BaEuGaReO6 (space group P-43m) by ML-DFT-HSE06 -> predicted band-gap energy 0.9 eV
Cs4La3YO8 (space group R-3m, no. 166), O diffusion via vacancies, ion charge: -2, path: the easiest by ML-r2SCAN on a learned potential's paths -> diffusion energy barrier 0.9 eV
HgCd2MgSb4 (space group Pc) by ML-DFT-r2SCAN -> average LTC at 300 K excluding isotope scattering, from r2SCAN Boltzmann transport calculations 0.6 W m⁻¹ K⁻¹
Mg8Ti3MoRh4Au (space group P2_1/m, no. 11), (0 1 0) surface by ML-DFT-r2SCAN -> E_vac − E_F 3.8 eV
cubic SrN2O6(100) on monoclinic gallium oxide (100) by ML-r2SCAN+rVV10 (remark: this method failed a lab check) -> interface separation energy 0.3 J/m^2
BaLa3Sc3Fe30Pd3 (space group I4/mmm) by ML-DFT-r2SCAN -> predicted band-gap energy 0.0 eV
titanium(10-11)/monolayer platinum diselenide junction by ML-r2SCAN+rVV10 with HSE06 band edges (remark: this method failed a lab check) -> φ_Bn 1.7 eV
S4H10Br4HfSe2 (space group P2_1, no. 4) by ML-r2SCAN+rVV10 -> effective mass (holes) 4 m_e
GaN/Mg0.1875Zn0.8125O on Al0.25Ga0.75N(0001) by ML-HSE06 + SOC (remark: this method failed a lab check) -> VBM of GaN relative to Mg0.1875Zn0.8125O 0.1 eV
MgZn4Te5 (space group P3m1), at 300 K by ML-DFT-r2SCAN -> lattice thermal conductivity κ_pure of isotopically pure material 11 W m⁻¹ K⁻¹
amorphous SiO2–B2O3–Na2O (70.1 mol% SiO2, 26.6 mol% B2O3, 3.2 mol% Na2O) by ML-r2SCAN+rVV10 (remark: a learned potential made the glass) -> dens. 2.1 g/cc
Y0.5La0.5ScO3/lanthanum scandate heterojunction, (001) orientation, at the in-plane lattice constant of SrTiO3 by an ML model of a dielectric-dependent hybrid + SOC (remark: this method failed a lab check) -> VBM of La0.5Y0.5ScO3 relative to LaScO3 0.0 eV